{"compound": "LaIn₂GaBr₆", "space_group": "R3, rhombohedral", "method": "ML-DFT-HSE06", "predicted band gap [eV]": 3.55}
{"compound": "Ba₃Zr₂Nb₂O₁₂", "space_group": "Pn3̄m, cubic", "method": "ML-DFT-HSE06", "predicted band gap [eV]": 3.73}
{"compound": "Hf₃Pd₄Sb₄", "space_group": "Pm, monoclinic", "method": "ML-DFT-HSE06", "predicted band gap [eV]": 0.00}
{"compound": "NaSbBi₂Se₆", "space_group": "P2₁, monoclinic", "method": "ML-DFT-HSE06", "predicted band gap [eV]": 1.24}
{"compound": "Er₂Zn₁₄Ga₇Ag₇S₃₁", "space_group": "Pmm2, orthorhombic", "method": "ML-GW (G₀W₀@r2SCAN)", "remark": "4f levels left out", "predicted band gap [eV]": 2.69}
{"compound": "CrFeO5", "space_group": "P4/mmm", "method": "ML-HSE06 with spin-orbit coupling", "predicted band gap [eV]": 0.83}
{"compound": "HfTiNb₄O₈N₄", "space_group": "C2/m, monoclinic", "method": "ML-DFT-HSE06", "predicted band gap [eV]": 2.75}
{"compound": "Ca₂MgO₃", "space_group": "P2₁/m, monoclinic", "method": "ML-DFT-HSE06", "predicted band gap [eV]": 5.71}